Approximate values: calculated results with some random noise added.

The value we adopt for the approximate r²SCAN segregation energy per defect of a Σ13(320) grain boundary in W with B in hole 1 is about -4.00 eV.
In approximate r²SCAN, the segregation energy (from the interior of Si) associated with the Li interstitial at the interface between Si<sub>0.5</sub>Ge<sub>0.5</sub> and the Si(110) substrate (0.6×10¹⁴ atoms/cm²) (remark: the alloy is an ordered stand-in) is -0.11 eV.
The binding energy (positive if they attract) (C_S(-1) + v_S(0) → C_S–v_S(-1)) for a carbon atom occupying a sulfur lattice site complexed with a sulfur vacancy defect in 2H-tungsten disulfide (P6<sub>3</sub>/mmc, hexagonal), according to approximate r²SCAN, is about 0.41 eV.
Evaluating the activation energy of diffusion for migration of the Ge<sub>Ni</sub>–v<sub>Ni</sub> pair in fcc nickel with approximate r²SCAN gives 2.51 eV.
The approximate r²SCAN prediction for the migration barrier (in all three dimensions) of interstitial carbon (C<sub>i</sub>) diffusion in wurtzite aluminum nitride (2- charge state) (remark: In r2SCAN a form with the displaced host atom further from the guest, or the host further rearranged, lies up to 0.1 eV below the lowest compact form) is about 1.89 eV.
Turning to Ga on Si's site next to Ti on Si's site in 4H-SiC (P63mc), the approximate HSE binding energy (positive if they attract) (between neutral defects) amounts to about -0.23 eV.
